FeBeMo<sub>2</sub>V<sub>2</sub>O<sub>8</sub> in Cmc2<sub>1</sub>, #36
functional: ML-r2SCAN+U
shear modulus: 80 GPa

Tl<sub>3</sub>Fe<sub>2</sub>Pt<sub>4</sub>S<sub>9</sub> in P2<sub>1</sub>/m, #11
functional: ML-DFT (r2SCAN)
shear modulus: 15 GPa

CoInGa in Pnma, #62
functional: ML-DFT (r2SCAN)
shear modulus: 51 GPa

ZnGaNS in R3m
functional: ML-r2SCAN+rVV10
shear modulus: 65 GPa

ordered ZnTe<sub>0.0625</sub>S<sub>0.9375</sub> in Im-3m, #229
functional: ML-r2SCAN+rVV10
shear modulus: 49 GPa

Ti<sub>4</sub>AgGa<sub>5</sub> in P4/mmm, #123
functional: ML-DFT (r2SCAN)
shear modulus: 64 GPa

Cr<sub>6</sub>FeN<sub>2</sub>O<sub>3</sub> in P4<sub>2</sub>/mmc, #131
functional: ML-DFT (r2SCAN)
shear modulus: 81 GPa

CrMnSe<sub>4</sub> in C2/m, #12
functional: ML-r2SCAN+rVV10
shear modulus: 19 GPa